Output of a DFT surrogate for materials that may not exist (not first-principles results).

formula	symmetry	system	theory	remark	result
SiAs4Se8	F-43m	-	ML-r2SCAN+rVV10	-	directionally averaged lattice thermal conductivity κ_l at 300 K for a monoisotopic composition (Peierls–Boltzmann equation, r2SCAN) 0.96 W m-1 K-1
δ-ZnCl2(010)/rhombohedral indium monoselenide (0001) interface	-	-	ML-r2SCAN+rVV10	this method failed a lab check	W_sep 0.18 J/m²
iridium ditelluride/α-Ga2O3(0001) stack	-	-	ML-r2SCAN with HSE06 band edges	this method failed a lab check	n-type SBH 2.45 eV
Sr8TmY7Te4S12	R3m	-	ML-DFT-PBEsol	-	formation energy -2.00 eV/atom
amorphous SiO2/HfO2 with a mixed-oxide dipole layer (75% Ti, 25% Ra)	-	-	ML-DFT-r2SCAN	a learned potential made the glass; this method failed a lab check; the HfO2 is largely crystalline	threshold voltage shift ΔV_th -0.479 V
Pr4CuS3	R-3m	(01-12) slab	ML-DFT-r2SCAN	-	work function Φ 2.54 eV
Cu3SbSe3	Pnma	interstitial Cu, in the growth that favours it most	ML-r2SCAN with HSE06 band edges	further charges may be stable	defect formation enthalpy with the Fermi energy at midgap 0.84 eV
K2BaGeTe4	P212121	-	ML-r2SCAN+rVV10	-	shear modulus 9.6 GPa